According to ML-r²SCAN and r²SCAN+rVV10, Ba2Ge4Te5Se in #82 has an optical permittivity ε_opt of 10.9.